Learned estimates of DFT results for materials that may not exist (not simulated directly):

ML-r2SCAN+rVV10 run on Mg4BeSe5 (I-4, No. 82) finished: shear modulus of elasticity = 21.3 GPa
ML-DFT (r2SCAN) run on La3Ga2Ca3 (Cmcm, No. 63) finished: shear modulus of elasticity = 17.1 GPa
ML-r2SCAN+U run on Sr2LaCoO5 (Pm) finished: shear modulus of elasticity = 52 GPa
ML-DFT (r2SCAN) run on HfPt6Sc (P4/mmm, No. 123) finished: shear modulus of elasticity = 103 GPa